Machine-learning estimates, not calculations

ML-r2SCAN+rVV10 gives P21/m TaSe3(001) on P4/nmm ZrS(001) a work of separation of 0.6 J/m². ML-r2SCAN+rVV10 predicts that CuZn(110) on LaPO4(001) (monazite structure) (remark: this method failed a lab check: a work of adhesion's change between two substrates) has a work of separation of 0.6 J/m². ML-r2SCAN+rVV10 predicts that P-3m1 La2O3(0001) on I-42d CaGeN2(110) has a work of separation of 1.4 J/m². ML-r2SCAN+rVV10 predicts that HfN(100) [Fm-3m] deposited on RbNdS2(10-14) [R-3m] (remark: this method failed a lab check: work of separation) has a work of separation of 0.8 J/m². ML-r2SCAN+rVV10 gives CaBr2(100) [Pnnm] deposited on MoS2(0001) [P63/mmc] a work of separation of 0.2 J/m². ML-r2SCAN+rVV10 predicts that TiSi2(111) [Fddd] deposited on Sb2Te3(0001) [R-3m] (remark: this method failed a lab check: work of separation) has a work of separation of 0.5 J/m². ML-r2SCAN+rVV10 predicts that TaN(100) [Fm-3m] deposited on K2O(110) [Fm-3m] (remark: this method failed a lab check: work of separation) has a work of separation of 1.5 J/m². ML-r2SCAN+rVV10 gives IrGe4(0001) [P3121] deposited on NdMg2(111) [Fd-3m] a work of separation of 3.1 J/m². ML-r2SCAN+rVV10 predicts that Fm-3m Pb(100) on Pca21 HfO2(100) (remark: this method failed a lab check: work of separation) has a work of separation of 0.5 J/m². ML-r2SCAN+rVV10 gives Pm-3m FeNi3(100) on P-1 HfZrO4(001) [baddeleyite (001)] (remark: this method failed a lab check: work of separation) a work of separation of 2.4 J/m². ML-r2SCAN+rVV10 predicts that Pm-3n Mo3Ga(100) on Pm-3m PrMg(100) has a work of separation of 3.1 J/m². ML-r2SCAN+rVV10 gives R-3c Ni3C(11-23) on R-3m As(0001) a work of separation of 1.8 J/m². ML-r2SCAN+rVV10 predicts that Cr(110) on V2C(111) (ζ-Fe2N structure) (remark: this method has passed no lab check, and failed one on pairs that react) has a work of separation of 3.6 J/m². ML-r2SCAN+rVV10 predicts that Co(110) [Fm-3m] deposited on RbAgO(101) [I4/mmm] (remark: this method failed a lab check: work of separation) has a work of separation of 1.3 J/m². ML-r2SCAN+rVV10 gives Ca2SnO4(101) [Pbam] deposited on Li2AgSb(110) [F-43m] a work of separation of 1.2 J/m². ML-r2SCAN+rVV10 gives Im-3m W(111) on P63/mmc Dy(10-10) a work of separation of 3.7 J/m².